Surrogate-model predictions

ML-r2SCAN+rVV10 run on cubic NdSe(100) on cubic C(110) (remark: this method failed a lab check: work of separation) finished: work of separation per unit area = 2.37 J m⁻²
ML-r2SCAN+rVV10 run on AlB2-type YSi2(11-20) on cubic GaP(110) (remark: this method failed a lab check: work of separation) finished: work of separation per unit area = 0.94 J m⁻²
ML-r2SCAN+rVV10 run on rhombohedral Sr2NI(10-14) on hexagonal BaAgP(0001) finished: work of separation per unit area = 0.48 J m⁻²
ML-r2SCAN+rVV10 run on hexagonal WC(10-11) on hexagonal WB2(0001) finished: work of separation per unit area = 5.69 J m⁻²
ML-r2SCAN+rVV10 run on I4/mmm TiAl3(101) on I4/mcm Mo5Si3(101) finished: work of separation per unit area = 3.52 J m⁻²
ML-r2SCAN+rVV10 run on cubic Pd13Te3(111) on orthorhombic GeSe(100) (remark: this method failed a lab check: work of separation) finished: work of separation per unit area = 1.76 J m⁻²
ML-r2SCAN+rVV10 run on trigonal Ta2C(10-10) on tetragonal TiSb2(110) finished: work of separation per unit area = 3.43 J m⁻²
ML-r2SCAN+rVV10 run on hexagonal Nb4AlC3(0001) on hexagonal WSe2(0001) (remark: this method failed a lab check: work of separation) finished: work of separation per unit area = 1.22 J m⁻²
ML-r2SCAN+rVV10 run on tetragonal Nb3Si2(100) on hexagonal SrPd5(10-10) finished: work of separation per unit area = 4.51 J m⁻²
ML-r2SCAN+rVV10 run on cubic Fe4N(100) on rhombohedral Bi(0001) finished: work of separation per unit area = 1.76 J m⁻²
ML-r2SCAN+rVV10 run on P4/mmm TiAl(110) on F-43m CdSe(100) (remark: this method failed a lab check: work of separation) finished: work of separation per unit area = 1.74 J m⁻²
ML-r2SCAN+rVV10 run on Pnma ZrPtGe(001) on Pm-3m HfIr3(100) finished: work of separation per unit area = 4.86 J m⁻²
ML-r2SCAN+rVV10 run on Fm-3m Co2FeAl(110) on Cmcm LaRh(010) finished: work of separation per unit area = 2.59 J m⁻²
ML-r2SCAN+rVV10 run on hexagonal AlB2(10-12) on α-Al(100) finished: work of separation per unit area = 2.05 J m⁻²
ML-r2SCAN+rVV10 run on hexagonal LaGa2(10-12) on tetragonal InGaSb2(100) [zincblende (110)] (remark: this method failed a lab check: work of separation) finished: work of separation per unit area = 1.49 J m⁻²
ML-r2SCAN+rVV10 run on Pm-3m MgAu(110) on P21/m HfSe3(001) (remark: this method failed a lab check: work of separation) finished: work of separation per unit area = 0.97 J m⁻²
ML-r2SCAN+rVV10 run on SiC(110) (F-43m) on tetragonal Si3Ge(112) [diamond structure (110)] finished: work of separation per unit area = 3.01 J m⁻²
ML-r2SCAN+rVV10 run on Fm-3m NiSi2(111) on P63/mmc WS2(0001) (remark: this method failed a lab check: work of separation) finished: work of separation per unit area = 0.32 J m⁻²
ML-r2SCAN+rVV10 run on ZrC(001) (rock salt type)–CuZn(110) interface (remark: this method has passed no lab check, and failed one on pairs that react) finished: interface separation energy = 2.25 J m⁻²
ML-r2SCAN+rVV10 run on cubic PbSe(100) on SiC(110) (F-43m) finished: work of separation per unit area = 1.6 J m⁻²
ML-r2SCAN+rVV10 run on hexagonal LiPd(0001) on rhombohedral LiPb(01-12) finished: work of separation per unit area = 2.13 J m⁻²
ML-r2SCAN+rVV10 run on cubic ZrB12(100) on monoclinic TaON(100) (remark: this method failed a lab check: work of separation) finished: work of separation per unit area = 2.31 J m⁻²
ML-r2SCAN+rVV10 run on bcc V(100) on PbFCl-type CaHBr(001) (remark: this method failed a lab check: work of separation) finished: work of separation per unit area = 0.38 J m⁻²
ML-r2SCAN+rVV10 run on P-3m1 SrMg2Sb2(0001) on P3121 AlPO4(0001) finished: work of separation per unit area = 1.62 J m⁻²